formula & space group & system & theory & surface energy [J/m²] \\
\hline
Ba7MgMn4Ag4O24 & Cm & (22-1) surface & ML-r²SCAN & 0.69 \\